Surrogate-model predictions

Formula  Symmetry  System  Method  Result
zinc-blende BAs  -  S atom occupying an As site beside a P atom occupying an As site  ML-HSE06  binding energy, neutral complex from neutral partners 0.01 eV
zinc-blende SiGe  F-43m  extra, interstitial Si atom beside an extra, interstitial K atom, an ordered alloy  ML-estimated HSE06  binding energy (attraction positive) for K_i(+1) + Si_i(0) → K_i–Si_i(+1) 0.45 eV
Si-I  -  Au on Si's site next to interstitial Ni  estimated HSE06  equilibrium binding energy at the valence band's top 0.64 eV
polar orthorhombic HfO2  -  nearest-neighbor pair of interstitial H and Ti in place of one Hf atom  estimated HSE06  binding energy with the Fermi level at the host's own trapped hole's level 0.03 eV
wurtzite GaN  P63mc  nearest-neighbor pair of a fluorine interstitial and niobium on the gallium site  surrogate HSE06  complex binding energy for total charge +1 1.36 eV
bulk 2H-WSe2  -  Si on the W sublattice as a nearest neighbour of a single Mo atom replacing W  ML-predicted HSE06  complex binding energy for total charge -1 -0.13 eV
2H-AlN  -  nearest-neighbor pair of an O_i interstitial and a Sr_Al substitution  ML-HSE06  binding energy (attraction positive) for Sr_Al(+1) + O_i(+1) → Sr_Al–O_i(+2) 0.9 eV
monoclinic ZrO2  P21/c  B_Zr-Nb_Zr pair  surrogate HSE06  binding energy, neutral complex from neutral partners 3.23 eV
α-Al2O3  R-3c  substitutional Hf on the Al site directly beside interstitial Cu  surrogate HSE06  Fermi-level-dependent binding energy at the valence band's top -1.12 eV
bixbyite Y2O3  -  Na interstitial beside La replacing an Y atom  ML-estimated HSE06  binding energy (positive if they attract) (La_Y(0) + Na_i(+1) → La_Y–Na_i(+1)) 0.03 eV
α-quartz SiO2  -  complex of a single C interstitial and the Ag_Si substitutional defect at nearest-neighbour separation  ML-estimated HSE06  stabilization energy of the pair in Ag_Si(-2) + C_i(+1) → Ag_Si–C_i(-1) 4.37 eV
orthorhombic Si2N2O  -  Hf substituting for Si next to a vacant Si site  ML-predicted HSE06  binding energy (positive if they attract) (between neutral defects) 1.66 eV
InGaZnO4  P2/m  nearest-neighbor pair of a F interstitial and Ge at an In site, an ordered alloy  ML-estimated HSE06  binding energy (Fermi level at the conduction band's bottom) 0.38 eV
zinc-blende ZnS  -  Na occupying one Zn site paired with interstitial K at nearest-neighbour distance  estimated HSE06  binding energy at E_F = the conduction band's bottom 0.39 eV
3C-SiC  -  nearest-neighbour configuration of B at a site normally held by Si and P occupying one C site  estimated HSE06  binding energy (attraction positive) for B_Si(0) + P_C(+1) → B_Si–P_C(+1) 1.27 eV
rutile SnO2  -  complex of substitutional B on the Sn sublattice and a vacancy on the Sn site  ML-HSE06  fixed-charge binding energy for B_Sn(-1) + v_Sn(-1) → B_Sn–v_Sn(-2) 0.76 eV
wurtzite BeO  -  S_O-W_Be complex  ML-predicted HSE06  association energy for S_O(0) + W_Be(-3) → S_O–W_Be(-3) 1.21 eV
HfZrO4  Pc  La on Hf's site next to Sb on Hf's site, an ordered alloy  surrogate HSE06  binding energy associated with La_Hf(-1) + Sb_Hf(+1) → La_Hf–Sb_Hf(0) 0.28 eV
zinc-blende InP  -  complex of a Cu atom occupying an In site and Re at an In site  ML-HSE06  Fermi-level-dependent binding energy at the valence band's top 0.45 eV
wurtzite ZnO  -  Ag-on-Zn substitution in the first coordination shell of As substituting for O  ML-HSE06  charge-conserving binding energy for Ag_Zn(-1) + As_O(-1) → Ag_Zn–As_O(-2) -0.37 eV
rhombohedral perovskite LaAlO3  -  Ga atom occupying a La site next to Mg in place of one La atom  ML-estimated HSE06  fixed-charge binding energy (q = +2) 0.55 eV
CuAu-I ordered InGaAs2  P-4m2  complex of Ti substituting for Ga and an extra, interstitial Li atom, an ordered alloy  ML-estimated HSE06  binding energy when E_F lies at the conduction band's bottom -0.3 eV
C  Fd-3m  O on C's site next to vanadium (V, which isn't a vacancy) on C's site  ML-predicted hybrid DFT (HSE06)  pair binding energy (isolated defects minus complex) for Fermi level at the conduction band minimum 3.95 eV
bixbyite In2O3  -  Hf at an In site beside an As_In substitution  surrogate HSE06  fixed-charge binding energy for As_In(+2) + Hf_In(+1) → As_In–Hf_In(+3) -0.46 eV